Machine-learning estimates, not calculations

{"compound": "SiC", "system": "Si-site Co with an adjacent Si vacancy in the +2 charge state, 4H", "method": "ML-r2SCAN", "migration barrier [eV]": 4.87}